Estimates for ideal, clean interfaces

| Crystal | Method | Remark | Work of separation [J/m²] |
|---|---|---|---|
| Aem2 Bi2TeO5(100) on I-42m Cu2WS4(001) | estimated r2SCAN+rVV10 | - | 0.28 |
| yttrium dititanate (110)/InGaP2(100) [zincblende (110)] interface | estimated r2SCAN+rVV10 | - | 0.63 |
| fcc cobalt(110)/Pt2Ge(10-11) interface | estimated r2SCAN+rVV10 | - | 3.57 |
| HfW2(100)/barium orthoplumbate (001) interface | estimated r2SCAN+rVV10 | this method failed a lab check: work of separation | 2.16 |
| Pm-3n V3Sn(111) on Fm-3m Cs2TeBr6(111) | estimated r2SCAN+rVV10 | this method failed a lab check: work of separation | 1.24 |
| Lu2WO6(001)/Sc4C3(110) interface | estimated r2SCAN+rVV10 | - | 2.68 |
| nickel monoaluminide (110) on a Pd-terminated PdCoO2(0001) substrate | estimated r2SCAN+rVV10 | this method has passed no lab check, and failed one on pairs that react | 4.85 |
| P4/mbm Ta3B2(111) on Pnma NiGe(001) | estimated r2SCAN+rVV10 | - | 3.76 |
| P-3m1 Ba3MgNb2O9(11-20) on R-3m BaTiF6(01-12) | estimated r2SCAN+rVV10 | - | 1.61 |
| Ga(010) on WO3(001) (monoclinic tungsten trioxide structure) | estimated r2SCAN+rVV10 | this method failed a lab check: a work of adhesion's change between two substrates | 0.87 |
| Im-3m Nb(100) on P-62m TaN(11-20) | estimated r2SCAN+rVV10 | - | 3.9 |
| zirconium disilicide (001)/SrN2O6(100) interface | estimated r2SCAN+rVV10 | this method failed a lab check: work of separation | 1.01 |